Compound	Space group	Theory	Maximum plasma frequency [eV]
Gd₂Ir₃Sc₂	No. 12	ML-DFT (r2SCAN)	3.26
Ge₂PdRuY	No. 119	ML-DFT (r2SCAN)	4.80
PtZn₅	No. 71	ML-DFT (r2SCAN)	7.92
CdPt₄Th₅	No. 55	ML-DFT (r2SCAN)	3.37
Pd₅Pt₉Sr₉	No. 147	ML-DFT (r2SCAN)	2.30
Cu₄NiPt₇	No. 164	ML-DFT (r2SCAN)	7.45
Ag₅PdSe₁₂	No. 12	ML-r2SCAN+rVV10	3.06
Ag₂GeSe₄Y	No. 8	ML-DFT (r2SCAN)	3.58
BaScZn	Immm	ML-DFT (r2SCAN)	3.14
Fe₇NiY₂	No. 99	ML-DFT (r2SCAN)	3.97
As₄Ni₄YZr₂	No. 6	ML-DFT (r2SCAN)	2.11
Ti2CAs	R3m	ML-DFT (r2SCAN)	4.74
Cu₃Ge₄InSr₂	No. 115	ML-DFT (r2SCAN)	5.10
Al₆Si₂Y₁₅Zn₄	No. 8	ML-r2SCAN+rVV10	1.52
C₄ScTa₂Zr	No. 10	ML-DFT (r2SCAN)	5.38
AsIrY₂	No. 11	ML-DFT (r2SCAN)	2.14
La2Ni4SbP3	P-4m2	ML-DFT (r2SCAN)	3.88
AgCdSrZn₂	No. 44	ML-DFT (r2SCAN)	6.42
Ba4Al12Ni2PdRh	P3m1	ML-DFT (r2SCAN)	3.01
Ba₃Ge₂Pt	No. 15	ML-DFT (r2SCAN)	2.72
Ga₉Mg₉Pt₅Sc₈	No. 8	ML-DFT (r2SCAN)	3.08
Ge₃MnPd₄	No. 47	ML-DFT (r2SCAN)	4.97
HoIn₄Pt₄Se₃	No. 115	ML-DFT (r2SCAN)	3.40
Y6Zn9In3Co6Pt14	Cmmm	ML-DFT (r2SCAN)	3.69
Ga₆Mg₁₉Sc₄	No. 123	ML-DFT (r2SCAN)	3.39
Ho2Hg	Cmcm	ML-DFT (r2SCAN)	3.36
CaCoZn11	C2/m	ML-DFT (r2SCAN)	4.11
Ni₂V₄Zn₃	No. 8	ML-DFT (r2SCAN)	2.75
Ba₃Co₄Ga₂	No. 12	ML-DFT (r2SCAN)	2.89
Mg₈Pd₂Pt	No. 71	ML-DFT (r2SCAN)	6.29
LaAl4Si3	R-3	ML-DFT (r2SCAN)	4.32
AgCdTe₃Zn	No. 12	ML-r2SCAN+rVV10	2.92